ML estimates for real and hypothetical materials.

formula	functional	remark	n-type barrier height [eV]
monolayer WSSe (Se side down) on Pd(111)	ML-r2SCAN+rVV10 with HSE06 band edges	this method failed a lab check	1.27